# Output of a DFT surrogate for known or invented materials

When monolayer BiOBr on In(101) is calculated with ML-r2SCAN+rVV10, the unrelaxed interfacial cleavage energy is 0.31 J m-2.